Estimates, from a fitted model

For each compound: ML-estimated shear modulus [GPa]; ML-estimated Young's modulus [GPa]; ML-estimated thermal conductivity [W/(cm K)]; ML-estimated compression modulus [gigapascals]
BaCu5.81Ag0.19P2: 37.0 95 0.191 82
Hg2HoY2: 29.2 78 0.145 64
Cr2AlO: 81 198 0.083 140
AuV2: 68 178 0.192 185
V3Ti2KO12: 36.6 95 0.0251 66
F8Na4Zr: 24.5 60 0.0198 40.6
Pt2Pd3: 60 163 0.64 235
Ti0.98Zr0.02B1.97: 261 572 1.08 250